# Approximate values from a learned model (not simulated directly)

formula & symmetry & theory & shear elastic modulus [GPa] \\
\hline
Y3Mg3RhNiCu & P-6 & ML-r2SCAN & 23 \\